1. AlS6Y3 (R-3m): ML-r²SCAN (remark: without LO-TO splitting) highest optical phonon frequency at Γ 402 cm⁻¹
2. Ag2Ni2P2S7 (C2/c): ML-r2SCANh (remark: without LO-TO splitting) highest optical phonon frequency at Γ 584 cm⁻¹
3. Ba2O3Sr (Immm): ML-r²SCAN (remark: without LO-TO splitting) highest optical phonon frequency at Γ 325 cm⁻¹
4. Ba4O6Os (R-3c): ML-r2SCAN0 (remark: without LO-TO splitting) highest optical phonon frequency at Γ 586 cm⁻¹
5. SnSe (P212121): ML-r2SCANh (remark: without LO-TO splitting) highest optical phonon frequency at Γ 189 cm⁻¹
6. Mg3S2Ga (P2/m): ML-r²SCAN (remark: without LO-TO splitting) highest optical phonon frequency at Γ 348 cm⁻¹
7. CsTe3UZn (Cmcm): ML-r2SCAN+rVV10 (remark: without LO-TO splitting) highest optical phonon frequency at Γ 173 cm⁻¹
8. Na2Mg(MoO3)2·2H2O (P-1): ML-r2SCAN+rVV10 (remark: without LO-TO splitting) highest optical phonon frequency at Γ 3533 cm⁻¹